P2S7 in No. 14, Br_S | ML-HSE06 (remark: further charges may be stable) | (0/+) charge transition level above the VBM: 1.68 eV
Cu2MoO4 in No. 141, H_i | ML-DD-RSH-CAM (remark: further charges may be stable) | (0/+) charge transition level above the VBM: 1.66 eV
AgNaB2O4 in C222, N on O's site | ML-HSE06 (remark: further charges may be stable) | (0/+) charge transition level above the VBM: 0.08 eV
CuCdGaS3 in No. 8, F_S | ML-HSE06 (remark: further charges may be stable) | (0/+) charge transition level above the VBM: 1.39 eV
Ca2SiS4 in Pnma, Br on S's site | ML-r2SCAN+rVV10 with HSE06 band edges (remark: further charges may be stable) | (0/+) charge transition level above the VBM: 2.88 eV
Ba3GeS5 in Pnma, Ge on S's site | ML-r2SCAN+rVV10 with HSE06 band edges (remark: further charges may be stable) | (0/+) charge transition level above the VBM: 1.49 eV
SrLaAgSe2O in No. 63, Fe_La | ML-HSE06 (remark: further charges may be stable) | (0/+) charge transition level above the VBM: 0.01 eV
ZnScF5 in No. 20, v_F | ML-HSE06 (remark: further charges may be stable) | (0/+) charge transition level above the VBM: 6.39 eV